These calculated values have been blurred a little, so none is exact.

With exchange and correlation described by approximate r²SCAN+rVV10 with HSE06 band edges, the conduction band step from ZnPtF6 to CaMgC2O6 for rhombohedral CaMgC2O6(10-11)/rhombohedral ZnPtF6(01-12) is about 3.9 eV.
The approximate DFT-r2SCAN functional places the pairing energy (isolated defects minus complex) for (N_P-Si_In)^{+1} from N_P^{0} + Si_In^{+1} for the N-Si pair (N_P–Si_In) in cubic InP (F-43m, No. 216) at -0.15 eV.
Question: For Cl on O's site next to La on Al's site in alpha-Al2O3 (R-3c), what is the ε(+2/+1) − Ev in approximate DFT-r2SCAN? Answer: -0.12 eV.
Next is v_Ga-mediated Fe_Ga diffusion in wurtzite GaN (P6_3mc, No. 186, q=-3, unpaired electrons: 5), where approximate DFT-r2SCAN puts the upper bound to the energy barrier for migration in three dimensions at about 2.38 eV.
The E_rel of an interstitial in the GaN interior vs. the main interface site obtained with approximate DFT-r2SCAN for the copper interstitial at the interface between AlN and the GaN(0001) substrate (2.85×10¹⁴ cm⁻²) is -0.2 eV.
